{"formula": "SrTl(100)/MgF₂(100) interface", "xc": "ML-r²SCAN+rVV10 with HSE06 band edges", "remark": "this method failed a lab check", "E_c − E_F at the interface [eV]": 1.64}
{"formula": "Nb₃Ge(100)/ErAuSn(100) interface", "xc": "ML-r²SCAN+rVV10 with HSE06 band edges", "remark": "this method failed a lab check; 4f levels left out", "E_c − E_F at the interface [eV]": 0.19}
{"formula": "P-3m1 Co2AlSi2(01-11) on F-43m ZnTe(110)", "xc": "ML-r²SCAN+rVV10 with HSE06 band edges", "remark": "this method failed a lab check", "E_c − E_F at the interface [eV]": 1.09}
{"formula": "Pd(110)/ErAuSn(110) interface", "xc": "ML-r²SCAN+rVV10 with HSE06 band edges", "remark": "this method failed a lab check; 4f levels left out", "E_c − E_F at the interface [eV]": 0.19}
{"formula": "TmAu(111)/Ba₂ZnSb₂(010) interface", "xc": "ML-r²SCAN+rVV10 with HSE06 band edges", "remark": "this method failed a lab check; 4f levels left out", "E_c − E_F at the interface [eV]": 0.16}
{"formula": "LiPb(101̄1)/cubic ZnS(110) interface, lattice match 2", "xc": "ML-r²SCAN+rVV10 with HSE06 band edges", "remark": "this method failed a lab check", "E_c − E_F at the interface [eV]": 1.15}
{"formula": "TiN(100)/GeS(100) interface", "xc": "ML-r²SCAN+rVV10 with HSE06 band edges", "remark": "this method failed a lab check", "E_c − E_F at the interface [eV]": 0.19}
{"formula": "I4/mmm Pt2Si(100) on P42/nmc HfO2(001)", "xc": "ML-r²SCAN+rVV10 with HSE06 band edges", "remark": "this method failed a lab check", "E_c − E_F at the interface [eV]": 1.94}
{"formula": "P63/mmc Zr(0001) on Aea2 Si2CN4(100)", "xc": "ML-r²SCAN+rVV10 with HSE06 band edges", "remark": "this method failed a lab check", "E_c − E_F at the interface [eV]": 2.61}
{"formula": "YH₂(111)/AgCuS(010) interface", "xc": "ML-r²SCAN+rVV10 with HSE06 band edges", "remark": "this method failed a lab check", "E_c − E_F at the interface [eV]": 0.27}
{"formula": "Pa-3 PdAs2(100) on P-42m AgIn5Se8(001)", "xc": "ML-r²SCAN+rVV10 with HSE06 band edges", "remark": "this method failed a lab check", "E_c − E_F at the interface [eV]": 0.09}
{"formula": "Ba₂Nb₅O₉(001)/ScAl₃N₄(010) [wurtzite (11-20)] interface", "xc": "ML-r²SCAN+rVV10 with HSE06 band edges", "remark": "this method failed a lab check", "E_c − E_F at the interface [eV]": 2.28}
{"formula": "Bi(0001)/MgAl₂O₄(100) interface, lattice match 2", "xc": "ML-r²SCAN+rVV10 with HSE06 band edges", "remark": "this method failed a lab check", "E_c − E_F at the interface [eV]": 2.75}
{"formula": "TiAl(101)/BiAlO₃(112̄0) interface", "xc": "ML-r²SCAN+rVV10 with HSE06 band edges", "remark": "this method failed a lab check", "E_c − E_F at the interface [eV]": 0.69}
{"formula": "TiSi(110)/Bi₂Te₂Se(0001) interface", "xc": "ML-r²SCAN+rVV10 with HSE06 band edges", "remark": "this method failed a lab check", "E_c − E_F at the interface [eV]": -0.77}
{"formula": "LuS(100)/monoclinic Al₂O₃(100) interface", "xc": "ML-r²SCAN+rVV10 with HSE06 band edges", "remark": "this method failed a lab check", "E_c − E_F at the interface [eV]": 0.91}